# Estimates from a network trained on simulations for real and hypothetical materials

When Sm2BaBeO5 in P21/c is calculated with ML-r2SCAN meta-GGA, the hydrostatic bulk modulus is 132 GPa.

When a cerium substitutional on zinc (Ce_Zn) in Sr2ZnO3 in C2/c (in the growth limit that most favours this defect) is calculated with ML-r²SCAN with HSE06 band edges (remark: further charges may be stable), the formation energy with Fermi level at valence band top (charge +2) is -3.34 eV.

When Sc7Cu2O2 in P21/m is calculated with ML-r2SCAN meta-GGA, the mean sound speed is 4.11 km/s.

When CoFe5Al2 in P-4m2 is calculated with ML-r2SCAN meta-GGA, the lead of parallel spins over the best other order is 75 meV per magnetic atom.

When LaPd4AlP in P4/mmm is calculated with ML-r2SCAN meta-GGA, the interband ε2 (1 eV) is 30.3.

We ran ML-HSE06 hybrid DFT on Ca4In2Sn4O7F8 in P21/m and found that its predicted least direct gap is 2.94 eV.

We ran ML-r2SCAN meta-GGA on CaMgO2 in Pnma and found that its electron mass (along c) is 0.52 m_e.

When CsEuSn2F8 in P-1 is calculated with ML-r²SCAN + spin-orbit coupling, the conduction spin splitting coefficient α is 0.0000 eV Å.

When C16H18O8Sc in C2 is calculated with ML-HSE06 hybrid DFT, the predicted least direct gap is 4.03 eV.

We ran ML-r2SCAN meta-GGA on Na3BO3 in P21/c and found that its zero point energy is 76 meV/atom.

When Sr4La2Ta3Rh9 in Imm2 is calculated with ML-r2SCAN meta-GGA, the elastic constant (C13) is 68 GPa.

We ran ML-r2SCAN meta-GGA on Y3LuHg2S8 in P-1 and found that its highest phonon frequency is 356 cm-1.